Estimates, from a fitted model

For each compound: ML-estimated thermal conductivity κ [W/m·K]; ML-estimated volume per atom [Å³/atom]; ML-estimated heat of formation [eV per atom]; ML-estimated Debye temperature [K]; ML-estimated linear thermal expansion coefficient [10⁻⁶/K]
Cd0.89Co0.11Te, 1.6 32.3 -0.44 160 7.1
silver arsenide (AgAs2), 4.0 20.9 0.01 215 15.5
Ti3CoTe6, 1.1 23.8 -0.72 228 15.9
C0.25O0.75, 3.9 14.00 -0.30 226 37.9
Cl2CuSSb, 1.0 22.1 -0.65 228 16.2
bismuth tungsten oxide (Bi2W4O11), 7.3 13.95 -1.87 290 6.7
Ho2Pb2O7, 1.6 13.49 -2.34 373 9.8
zirconium titanium cobalt antimonide (Zr0.45Ti0.55CoSb), 12 17.73 -0.71 399 8.8